Surrogate-model predictions

Calculations on cubic BaNbO$_{3}$(111) grown on cubic Ta$_{3}$Al$_{2}$C(100) with ML-estimated r2SCAN+rVV10 yield a work of separation W$_{sep}$ of 3.03 J m-2. With ML-estimated r2SCAN+rVV10, we obtain for cubic LaZn(100) grown on α-B$_{6}$O(10$\bar{1}$1) (remark: this method failed a lab check: work of separation) a work of separation W$_{sep}$ of 3.49 J m-2.